Estimates, from a fitted model

Columns: ML-estimated refractive index; ML-estimated atomic volume Ω [Å³]
Ge1 Mg2 N4 Pb1 [Pmn21, #31] = 2.48, 13.3
HgH4NF3 = 1.58, 10.2
iridium tetrafluoride = 1.94, 13.0
Ce3 N4 = 3.42, 15.7
rubidium lead trichloride = 1.85, 32
Br2 Cs4 Te1 = 1.88, 46
LiFeH2VO5 = 1.99, 10.0
Ga1 Na1 S2 = 2.10, 22
Ba2 Li2 Mo3 O12 = 1.84, 15.1
Ba3V4Zn3Mo3O25 = 1.99, 14.2
Ce3 S8 Sn1 [Fm-3m, #225] = 2.64, 23
KBaN = 2.63, 27
Ba2 H8 N2 O12 S3 = 1.59, 11.2
Br4 Cs2 K4 O2 Zn1 = 1.62, 31
FeC12O6N24H23.97Na0.03Br2 = 1.70, 10.7
Cs1 O4 Ti1 Y1 = 1.94, 16.3
Cr0.7In0.3Br3 = 2.17, 29
Rb2MgCl4(H2O)2 [P42/mnm] = 1.54, 18.9
CdSnN2 = 2.69, 15.1
F6 H8 Ir1 N2 = 1.54, 8.5
As1 Ba1 Cs1 = 2.93, 40
F6 O9 Pd3 Sc4 [Cmcm, #63] = 2.14, 11.7
Cr1 H2 Na2 O5 = 1.74, 12.3
C1 K4 N2 O7 = 1.47, 16.3